Estimated by a model fitted to DFT

{"formula": "AlB2-type ThNi2 (10-11)/cubic Mo3Ga (100) junction", "xc": "ML-predicted r²SCAN+rVV10", "work of separation [J/m²]": 3.81}
{"formula": "rutile RuO2 (110)/hexagonal ZrB2 (10-11) junction", "xc": "ML-predicted r²SCAN+rVV10", "work of separation [J/m²]": 3.06}
{"formula": "P-3m1 Ti2O(01-11) on Imm2 Cu2GeTe3(010)", "xc": "ML-predicted r²SCAN+rVV10", "work of separation [J/m²]": 1.7}
{"formula": "Al (001) deposited on Co-terminated CoSi (111) (FeSi structure)", "xc": "ML-predicted r²SCAN+rVV10", "remark": "this method has passed no lab check, and failed one on pairs that react", "work of separation [J/m²]": 2.71}
{"formula": "CsCl-type TlCl (100)/stannite Ag2ZnSnS4 (001) junction", "xc": "ML-predicted r²SCAN+rVV10", "work of separation [J/m²]": 0.51}
{"formula": "Ca (111) deposited on YB2 (10−11) (aluminium diboride structure)", "xc": "ML-predicted r²SCAN+rVV10", "remark": "this method has passed no lab check, and failed one on pairs that react", "work of separation [J/m²]": 1.65}
{"formula": "Fd-3m LaMg2(100) on Fm-3m LiF(100)", "xc": "ML-predicted r²SCAN+rVV10", "remark": "this method failed a lab check: work of separation", "work of separation [J/m²]": 0.43}
{"formula": "α-Al (110)/hexagonal Tm (10-11) junction", "xc": "ML-predicted r²SCAN+rVV10", "work of separation [J/m²]": 2.67}